A fitted model's guesses for real and hypothetical materials (not first-principles results)

| Compound | Symmetry | Method | Predicted band gap [eV] |
|---|---|---|---|
| Cu5CoHf7Y10Sb | Cmmm, no. 65 | ML-DFT-r2SCAN | 0.0 |
| intermetallic ScZrRhPt | F-43m, no. 216 | ML-DFT-r2SCAN | 0.0 |
| ZrSbSe | P4/nmm | ML-r²SCAN+rVV10 | 0.0 |
| Zr8Ni7Te16AuSe8 | P4/mmm, no. 123 | ML-DFT-r2SCAN | 0.0 |